Estimated by a model fitted to DFT

| formula | functional | remark | result |
|---|---|---|---|
| FePt(001) on top of FeGa₃(001) | estimated r2SCAN+rVV10 | this method failed a lab check: work of separation | interface separation energy 3.68 J/m^2 |
| Sc₂C(0001) on top of ZrTe(101̄0) | estimated r2SCAN+rVV10 | - | interface separation energy 2.02 J/m^2 |
| TbMg(100) on top of CdP₂(100) | estimated r2SCAN+rVV10 | this method failed a lab check: work of separation | interface separation energy 2.26 J/m^2 |
| Pnma TiB(001) on P63/mmc Hf(10-11) | estimated r2SCAN+rVV10 | - | interface separation energy 5.33 J/m^2 |
| P63/mmc Lu(0001) on Pmn21 Cu2ZnSiS4(010) | estimated r2SCAN+rVV10 | this method failed a lab check: work of separation | interface separation energy 1.88 J/m^2 |
| ZrC(100) on top of Hf(101̄1) | estimated r2SCAN+rVV10 | - | interface separation energy 3.31 J/m^2 |
| Al(110) on top of CoCr₂O₄(110) | estimated r2SCAN+rVV10 | this method failed a lab check: work of separation | interface separation energy 2.68 J/m^2 |
| CoSn₂(101) on top of P₂O₅(100) | estimated r2SCAN+rVV10 | this method failed a lab check: work of separation | interface separation energy 0.22 J/m^2 |
| GaSb(100) on top of FeSe₂(010) | estimated r2SCAN+rVV10 | - | interface separation energy 0.65 J/m^2 |
| I41/amd Sn(110) on Fm-3m CaSe(100) | estimated r2SCAN+rVV10 | this method failed a lab check: work of separation | interface separation energy 0.45 J/m^2 |
| TbMg(110) on top of PrHg(100) | estimated r2SCAN+rVV10 | - | interface separation energy 2 J/m^2 |
| Rb₂PbCl₆(111) on top of BaSiF₆(112̄0) | estimated r2SCAN+rVV10 | - | interface separation energy 0.32 J/m^2 |
| Nb₃Si₂(100) on top of Tb(101̄1) | estimated r2SCAN+rVV10 | - | interface separation energy 3.49 J/m^2 |
| HfMo₂(100) on top of CuAu₃(100) | estimated r2SCAN+rVV10 | - | interface separation energy 4.24 J/m^2 |
| HfRu(100) on top of Co₂Al₉(001) | estimated r2SCAN+rVV10 | - | interface separation energy 5.79 J/m^2 |
| ZrC(100) on top of ScPdSb(100) | estimated r2SCAN+rVV10 | this method failed a lab check: work of separation | interface separation energy 1.4 J/m^2 |
| NbAs(001) on top of AlN(101̄0) | estimated r2SCAN+rVV10 | this method failed a lab check: work of separation | interface separation energy 2.9 J/m^2 |
| PtCoO₂(0001) on top of PrH₂(110) | estimated r2SCAN+rVV10 | - | interface separation energy 4.16 J/m^2 |
| Rh(001)/NbO(110) | estimated r2SCAN+rVV10 | this method has passed no lab check, and failed one on pairs that react | work of interfacial separation per unit area 4.06 J/m^2 |
| I4/mcm Co2B(101) on Fm-3m HgF2(111) | estimated r2SCAN+rVV10 | this method failed a lab check: work of separation | interface separation energy 2 J/m^2 |
| Ir₂P(111) on top of AuSn(0001) | estimated r2SCAN+rVV10 | - | interface separation energy 2.33 J/m^2 |
| Fd-3m ZrW2(111) on Pm-3m TbMg(100) | estimated r2SCAN+rVV10 | - | interface separation energy 3.61 J/m^2 |
| Pt(110) on top of Nb₅Se₄(100) | estimated r2SCAN+rVV10 | - | interface separation energy 2.63 J/m^2 |
| ThN(111) on top of Cr₅B₃(112) | estimated r2SCAN+rVV10 | - | interface separation energy 4.29 J/m^2 |
| Y₅Ge₃(101̄0) on top of Na(110) | estimated r2SCAN+rVV10 | - | interface separation energy 0.95 J/m^2 |
| Ir(111) on top of ScNi₂(110) | estimated r2SCAN+rVV10 | - | interface separation energy 4.97 J/m^2 |
| P63/mmc Cd(10-10) on I4/mmm TiAl3(112) | estimated r2SCAN+rVV10 | - | interface separation energy 1.81 J/m^2 |
| YCu₅(101̄0) on top of Cu₂HgSiSe₄(010) | estimated r2SCAN+rVV10 | this method failed a lab check: work of separation | interface separation energy 1.78 J/m^2 |
| Zn(101̄0) on top of Ta₅Si₃(211) | estimated r2SCAN+rVV10 | - | interface separation energy 3.12 J/m^2 |
| YP(100) on top of VTc(100) | estimated r2SCAN+rVV10 | - | interface separation energy 2.85 J/m^2 |
| PtSe₂(0001) on top of Rb₂O(111) | estimated r2SCAN+rVV10 | this method failed a lab check: work of separation | interface separation energy 0.48 J/m^2 |
| α-W(110) on top of Ag₂SiO₃(001) | estimated r2SCAN+rVV10 | this method failed a lab check: work of separation | interface separation energy 2.86 J/m^2 |